According to ML-r2SCAN, the a-ZrO2–largely disordered PtY interface (remark: a learned potential made the glass; this method failed a lab check) has an effective work function of 3.52 eV.